Estimates for ideal, clean interfaces

orthorhombic LaRh(111)/cubic NbO(100) interface; surrogate r2SCAN+rVV10; work of separation: 2.7 J/m²
fcc Pt(111)/cubic TaIr3(111) interface; surrogate r2SCAN+rVV10; work of separation: 5.2 J/m²